Estimates, from a fitted model

For each compound: ML-estimated isotropic shear modulus [GPa]; ML-estimated formation enthalpy [eV/at.]; ML-estimated Debye temperature [K]; ML-estimated thermal conductivity λ [W/(m K)]; ML-estimated Young's modulus [GPa]
Gd<sub>2</sub>CaGa<sub>2</sub>O<sub>7</sub> is 63 -3.1 442 2.46 160
Gd<sub>3</sub>InSbAs<sub>3</sub> is 36.1 -1.1 241 1.91 87
La<sub>0.75</sub>Ce<sub>0.25</sub>Eu<sub>0.6</sub>P<sub>2</sub> is 38.4 -1.4 270 1.35 94
YAlTe<sub>0.2</sub>W<sub>0.8</sub>O<sub>6</sub> is 73 -3.0 494 3.41 194
Ta<sub>2</sub>SnC is 84 -0.45 297 30.8 222
MnZrWC3 is 148 -0.40 558 11.9 362
Zn<sub>1.2</sub>Mg<sub>0.8</sub>Si<sub>0.79</sub>Sn<sub>0.2</sub>Sb<sub>0.01</sub> is 45.3 -0.14 403 7.5 108
EuBi<sub>2</sub> is 18.8 -0.75 140 8.5 49.2
Sr<sub>2.5</sub>Ba<sub>2.5</sub>Sb<sub>4</sub> is 18.6 -1.2 178 0.82 46.3
SrCaZnAs2 is 33.4 -1.1 295 1.75 81
Hf<sub>2</sub>Zr<sub>3</sub> is 41.9 -0.06 245 20.8 110
HoFeO<sub>4</sub> is 72 -2.4 450 3.79 183
TiP<sub>2</sub> is 99 -0.9 641 12.7 238
Ba<sub>2</sub>Yb<sub>2</sub>Fe<sub>4</sub>O<sub>11</sub> is 69 -2.6 412 4.21 179
Yb<sub>0.75</sub>Y<sub>0.25</sub> is 11.1 -0.06 127 1.49 26.9
F<sub>13</sub>KMo<sub>2</sub>Sr<sub>2</sub> is 15.0 -3.2 264 1.35 38.1
Lu2Zr2O7 is 94 -3.8 500 1.83 238
MgAu<sub>2</sub> is 27.8 -0.43 188 129 75
Lu<sub>0.2</sub>Gd<sub>0.8</sub>B<sub>4</sub> is 128 -0.57 658 28.6 289
TmInAg is 38.0 -0.47 229 20.8 102
PrGa<sub>2</sub>Ni is 42.8 -0.67 299 14.3 112
AuF<sub>2.76</sub>Cl<sub>0.24</sub> is 10.4 -1.0 163 1.25 27.2
Rb<sub>3</sub>BiI<sub>3</sub>Cl<sub>3</sub> is 6.5 -1.4 122 0.327 16.5
Sr2TiSiS6 is 25.4 -1.7 309 0.71 64